crystal  space group  method  elastic shear modulus [GPa]
MnRuF6  R-3  ML-DFT (r2SCAN)  21.8